| formula | space group | functional | ε∞ |
|---|---|---|---|
| K2Li(NH2)3 | P42/m | ML-HSE06 | 2.53 |